Surrogate-model predictions

At the ML-r²SCAN+rVV10 level, hexagonal Mo2GaC(0001)/trigonal BaSb2O6(10-11) (remark: this method failed a lab check: work of separation) shows an ideal work of separation of 2.94 J m⁻².
According to ML-r²SCAN+rVV10, cubic YPt3(100)/orthorhombic LaRh(001) has an ideal work of separation of 3.59 J m⁻².
At the ML-r²SCAN+rVV10 level, cubic HfB12(111)/cubic HfW2(111) shows an ideal work of separation of 8.23 J m⁻².
At the ML-r²SCAN+rVV10 level, trigonal SrMg2Sb2(0001)/4H-CdBr2(0001) [4H polytype] shows an ideal work of separation of 0.29 J m⁻².
At the ML-r²SCAN+rVV10 level, monoclinic Pt6Si5(001)/cubic LiI(111) (remark: this method failed a lab check: work of separation) shows an ideal work of separation of 0.63 J m⁻².
According to ML-r²SCAN+rVV10, NaTl-type LiGa(111)/pyrite-type RuTe2(111) (remark: this method failed a lab check: work of separation) has an ideal work of separation of 1.63 J m⁻².
At the ML-r²SCAN+rVV10 level, P-6m2 WC(11-20) on P63/mmc Hf(10-10) shows an ideal work of separation of 6 J m⁻².
According to ML-r²SCAN+rVV10, delafossite PtCoO2(01-12)/orthorhombic RuB2(001) has an ideal work of separation of 2.41 J m⁻².
At the ML-r²SCAN+rVV10 level, cubic PbTiO3(110)/cubic ScPtSb(110) shows an ideal work of separation of 1.46 J m⁻².
According to ML-r²SCAN+rVV10, Fm-3m Rb2Te(111) on P-3m1 SrMg2N2(0001) has an ideal work of separation of 0.38 J m⁻².
According to ML-r²SCAN+rVV10, cubic CoSi2(110)/cubic LiBr(100) (remark: this method failed a lab check: work of separation) has an ideal work of separation of 0.33 J m⁻².
According to ML-r²SCAN+rVV10, Pnma SrSnO3(001) on P-4m2 Si3Ge(112) [diamond structure (110)] has an ideal work of separation of 2.65 J m⁻².
At the ML-r²SCAN+rVV10 level, the Ti-ended 211 MAX-structured Ti2SnC(0001)/Ni(001) interface (remark: this method has passed no lab check, and failed one on pairs that react) shows an ideal work of separation of 5.25 J m⁻².
According to ML-r²SCAN+rVV10, rhombohedral CdCN2(11-20)/cubic CdF2(110) has an ideal work of separation of 0.91 J m⁻².
At the ML-r²SCAN+rVV10 level, tetragonal TiAl3(001)/trigonal Nd2O2Se(01-11) (remark: this method failed a lab check: work of separation) shows an ideal work of separation of 1.58 J m⁻².
According to ML-r²SCAN+rVV10, L10 MnPt(001)/tetragonal SrTiN2(001) (remark: this method failed a lab check: work of separation) has an ideal work of separation of 1.64 J m⁻².